Wherever a method is named below, the value is a machine-learned estimate of what it would give, not a calculation or measurement. Some random noise has been added.

In surrogate DFT-r2SCAN, the segregation energy per dopant atom associated with an interface between ScRu and Ge (001) containing Sn at a site normally held by Ge (remark: an idealized interface) is -0.2 eV.
For reference, the surrogate DFT-r2SCAN interface segregation energy (referenced to the dopant inside the semiconductor, negative if the best interface site attracts it) for the ZrSi$_{2}$ (C49)/Ge (001) heterointerface hosting one Ni atom in an interstitial position (remark: an idealized interface) is -1.85 eV.
If you need the dopant segregation energy for a single N interstitial at the interface between MoN (rock salt) and Si (001) (remark: an idealized interface), surrogate DFT-r2SCAN gives about -1.2 eV.
Note that the surrogate DFT-r2SCAN interfacial dopant segregation energy for substitutional Sb on the Si site where Ni$_{3}$Ge (Cu3Au type) meets Si (110) (remark: an idealized interface) is -0.81 eV.
